Neither calculated nor measured, every value below is a machine-learned model's estimate of what the named method would find. Some random noise has been added.

The ML-predicted HSE06 number for the pair stabilization energy (energy saved by combining two neutral defects into a neutral complex) of a defect pair in SiGe, ordered as zinc blende (the real alloy is random) with the Ni_Ge substitutional defect next to Y at a site normally held by Ge is about 1.43 eV.
Within ML-predicted r2SCAN, the relaxed adhesion energy (work per area to split the interface, minimized over which surface keeps the impurity) for the Pt(001)/TiO2(100) (rutile structure) interface after the addition of 7.4 atoms/nm² of O (remark: not checked against measurements) comes to 0.2 J/m².
Estimated energy of segregation (dopant at the optimal interface site minus dopant in the semiconductor) for a single Be atom replacing Si at the interface of Si(111) with an overlayer of TiC (rock salt) (remark: an idealized interface) (ML-predicted r2SCAN): about -2.1 eV.
Property: relaxed separation energy per unit area; system: the Pt3Sn(111)/litharge-type PbO(001) interface with Mn at 4.4 atoms per nm² (remark: this method failed a lab check: a work of adhesion's change between two substrates); ML-predicted r2SCAN+rVV10 value: 1.3 J/m².
Our ML-predicted r2SCAN estimate of the relaxed separation work for the Sc(0001)/B-ended ZrB2(0001) (aluminium diboride structure) junction incorporating Cl impurities at 1.2e15 cm⁻² (remark: not checked against measurements) is 0.1 J/m2.
For a single Ca atom replacing Mo paired with substitutional Zn on the Mo site at nearest-neighbour distance in monolayer MoSe2, the ML-predicted HSE06 association energy (energy released on pairing, with all species neutral) is 0.78 eV.
Estimated neutral-state binding energy for an interstitial S atom with a single Mg atom replacing Si as its nearest neighbour in SiGe, ordered as zinc blende (the real alloy is random) (ML-predicted HSE06): 1.68 eV.
